Calculated results with some random noise added

{"formula": "monoclinic ZrO2", "sg": "P21/c", "case": "N_O-Sc_Zr pair", "xc": "approximate HSE06", "remark": "N_O–Sc_Zr(0) is lower with its parts further apart", "binding energy with pair and constituents neutral [eV]": 2.03}
{"formula": "4H-SiC", "case": "nearest-neighbour pair of Ge at a site normally held by Si and C at a site normally held by Si", "xc": "approximate HSE06", "binding energy (positive if they attract) (C_Si(0) + Ge_Si(0) → C_Si–Ge_Si(0)) [eV]": 0.79}